# Learned estimates of DFT results for possibly hypothetical materials (not first-principles results)

| Crystal | Functional | Remark | Elastic modulus (E) [GPa] |
|---|---|---|---|
| melt-quenched amorphous Al0.59Si0.18Hf0.14Ba0.09O1.26N0.24 | ML-r2SCAN+rVV10 | a learned potential made the glass | 125 |
| melt-quenched amorphous B11C51Si38 (mass density 1.547 g cm⁻³) | ML-r2SCAN+rVV10 | a learned potential made the glass | 93 |
| amorphous Cu55Mg37Zr8 | ML-r²SCAN | a learned potential made the glass; the modulus is about 15% above a fully relaxed glass's | 68 |
| melt-quenched amorphous Ge16B23S61 (at.%) | ML-r2SCAN+rVV10 | a learned potential made the glass | 19 |
| melt-quenched amorphous Al2O3–SiO2–HfO2 (77 mol% Al2O3, 10.6 mol% SiO2, 12.4 mol% HfO2) | ML-r2SCAN+rVV10 | a learned potential made the glass | 156 |
| melt-quenched amorphous H4N96 (mass density 3.186 g cm⁻³) | ML-r2SCAN+rVV10 | a learned potential made the glass | 437 |
| melt-quenched amorphous Si0.57Hf0.43O1.63N0.24 | ML-r2SCAN+rVV10 | a learned potential made the glass | 105 |
| amorphous Ta56Si28Hf11Ti5 oxide | ML-r2SCAN+rVV10 | a learned potential made the glass | 84 |